Machine-learning estimates, not calculations

crystal & theory & separation work [J/m2] \\
\hline
tetragonal Sr2TiO4 (001)/tetragonal BaWO4 (112) junction & surrogate r2SCAN+rVV10 & 0.79 \\